Estimates for ideal, clean interfaces

Zr2InN(0001)/BaMg2Sb2(10-11)
functional: ML-predicted r2SCAN+rVV10
remark: this method failed a lab check: work of separation
work of separation: 1.53 J m⁻²

TiAl(001)/AlAs(100)
functional: ML-predicted r2SCAN+rVV10
remark: this method failed a lab check: work of separation
work of separation: 3.58 J m⁻²

R-3m Cs2O(10-14) on R-3m Ba3Nb2O8(01-12)
functional: ML-predicted r2SCAN+rVV10
work of separation: 0.8 J m⁻²

cubic HfO2(110)/Cs2SnCl6(110)
functional: ML-predicted r2SCAN+rVV10
work of separation: 0.39 J m⁻²